Machine-learning estimates, not calculations

We ran ML-predicted HSE06 on an In_Si substitution paired with Te substituting for Si in 4H-SiC (remark: shallow levels aren't counted) and found that its transition level for 0/-1 relative to the VBM is 2.69 eV.
We ran surrogate HSE06 on a complex of a Ge atom occupying a Si site and Pd on the Si site in diamond cubic Si (space group Fd-3m) and found that its pair binding energy at total charge +1 is 0.07 eV.
We ran ML-estimated HSE06 on the As_N substitutional defect in the first coordination shell of substitutional Mo on the Ga site in wurtzite GaN (space group P63mc) and found that its reaction energy gain for As_N(0) + Mo_Ga(0) → As_N–Mo_Ga(0) is 0.55 eV.
We ran estimated HSE06 on the N-on-Ge substitution immediately neighbouring Ag on the Ge sublattice in zinc-blende SiGe (an ordered alloy) and found that its association energy for Ag_Ge(-1) + N_Ge(0) → Ag_Ge–N_Ge(-1) is 0.99 eV.